Machine-learning estimates, not calculations

{"formula": "I4/mmm Bi2O2Se(101) on R-3m CuRhO2(01-12)", "xc": "estimated r²SCAN+rVV10", "work of separation per unit area [J/m^2]": 1}
{"formula": "P63/mmc NbSe2(0001) on P42/mnm V8N(110)", "xc": "estimated r²SCAN+rVV10", "work of separation per unit area [J/m^2]": 2.72}
{"formula": "RuAl(110) bonded to MgO(110) (rock salt structure)", "xc": "estimated r²SCAN+rVV10", "remark": "this method failed a lab check: a work of adhesion's change between two substrates", "interface separation energy [J/m^2]": 2.2}
{"formula": "tetragonal BaTiO3(100)/PbCl2(100) stack", "xc": "estimated r²SCAN+rVV10", "work of separation per unit area [J/m^2]": 0.43}
{"formula": "ScB2(10-11)/TiC(100) stack", "xc": "estimated r²SCAN+rVV10", "work of separation per unit area [J/m^2]": 2.89}
{"formula": "Ti3Al(0001)/cubic C(111) stack", "xc": "estimated r²SCAN+rVV10", "remark": "this method failed a lab check: work of separation", "work of separation per unit area [J/m^2]": 6.09}
{"formula": "Ir(111) bonded to SrMoO3(110) (cubic perovskite structure)", "xc": "estimated r²SCAN+rVV10", "remark": "this method has passed no lab check, and failed one on pairs that react", "interface separation energy [J/m^2]": 2.3}
{"formula": "Pm-3m PdCu3(111) on Cmce Ga(001)", "xc": "estimated r²SCAN+rVV10", "work of separation per unit area [J/m^2]": 2.61}
{"formula": "YPt3(111)/PdHg(110) stack", "xc": "estimated r²SCAN+rVV10", "work of separation per unit area [J/m^2]": 2.51}
{"formula": "P63/mmc AuSn(0001) on Pm-3m YAg(100)", "xc": "estimated r²SCAN+rVV10", "work of separation per unit area [J/m^2]": 3.54}
{"formula": "Tl(0001) on WC-ended W2C(110) (ζ-Fe2N structure)", "xc": "estimated r²SCAN+rVV10", "remark": "this method has passed no lab check, and failed one on pairs that react", "interface separation energy [J/m^2]": 1.73}
{"formula": "Ta2C(0001)/TaIr3(100) stack", "xc": "estimated r²SCAN+rVV10", "work of separation per unit area [J/m^2]": 6.96}
{"formula": "YZn(110)/InGaSb2(112) [zincblende (110)] stack", "xc": "estimated r²SCAN+rVV10", "remark": "this method failed a lab check: work of separation", "work of separation per unit area [J/m^2]": 1.75}
{"formula": "Pd4S(110)/NiF2(101) stack", "xc": "estimated r²SCAN+rVV10", "remark": "this method failed a lab check: work of separation", "work of separation per unit area [J/m^2]": 1.04}
{"formula": "P6/mmm LaCu2(0001) on P6/mmm BaAg5(0001)", "xc": "estimated r²SCAN+rVV10", "work of separation per unit area [J/m^2]": 2.08}
{"formula": "Pbam Y4C5(110) on R-3m PdCoO2(01-15)", "xc": "estimated r²SCAN+rVV10", "work of separation per unit area [J/m^2]": 2.89}
{"formula": "Al(001) bonded to TeO2(101) (paratellurite structure)", "xc": "estimated r²SCAN+rVV10", "remark": "this method failed a lab check: a work of adhesion's change between two substrates", "interface separation energy [J/m^2]": 1.84}
{"formula": "Sc5Si3(10-10)/FeBO3(10-11) stack", "xc": "estimated r²SCAN+rVV10", "remark": "this method failed a lab check: work of separation", "work of separation per unit area [J/m^2]": 2.97}
{"formula": "MgTe2(110)/YN(100) stack", "xc": "estimated r²SCAN+rVV10", "work of separation per unit area [J/m^2]": 0.91}
{"formula": "Ta2C(01-11)/CrSb(10-10) stack", "xc": "estimated r²SCAN+rVV10", "work of separation per unit area [J/m^2]": 2.84}
{"formula": "Im-3m Cs(100) on Pm-3m MgPd(110)", "xc": "estimated r²SCAN+rVV10", "work of separation per unit area [J/m^2]": 0.68}
{"formula": "TiSi2(001) [Cmcm]/Pd7Se4(010) stack", "xc": "estimated r²SCAN+rVV10", "work of separation per unit area [J/m^2]": 3}
{"formula": "V(100)/KZnF3(110) stack", "xc": "estimated r²SCAN+rVV10", "remark": "this method failed a lab check: work of separation", "work of separation per unit area [J/m^2]": 1.43}
{"formula": "Imm2 Cu2GeTe3(010) on Pm-3m ScRh3(100)", "xc": "estimated r²SCAN+rVV10", "work of separation per unit area [J/m^2]": 2.51}
{"formula": "LiTl(110)/GaSb(110) stack", "xc": "estimated r²SCAN+rVV10", "remark": "this method failed a lab check: work of separation", "work of separation per unit area [J/m^2]": 0.97}
{"formula": "Fm-3m NbC(100) on Pmn21 TaIrTe4(001)", "xc": "estimated r²SCAN+rVV10", "work of separation per unit area [J/m^2]": 0.73}
{"formula": "NbTe2(20-1)/VTc(110) stack", "xc": "estimated r²SCAN+rVV10", "work of separation per unit area [J/m^2]": 1.96}
{"formula": "Mo(110) bonded to NiSi(210) (MnP structure)", "xc": "estimated r²SCAN+rVV10", "remark": "this method has passed no lab check, and failed one on pairs that react", "interface separation energy [J/m^2]": 4.01}
{"formula": "InTe(100)/ZrB2(10-11) stack", "xc": "estimated r²SCAN+rVV10", "work of separation per unit area [J/m^2]": 1.46}
{"formula": "Sn(101)/Ag2F(10-10) stack", "xc": "estimated r²SCAN+rVV10", "work of separation per unit area [J/m^2]": 1.45}
{"formula": "Ir2P(110)/Ta(111) stack", "xc": "estimated r²SCAN+rVV10", "work of separation per unit area [J/m^2]": 5.6}
{"formula": "Pm-3m HfIr3(110) on Pm-3m CsHgF3(110)", "xc": "estimated r²SCAN+rVV10", "remark": "this method failed a lab check: work of separation", "work of separation per unit area [J/m^2]": 2.75}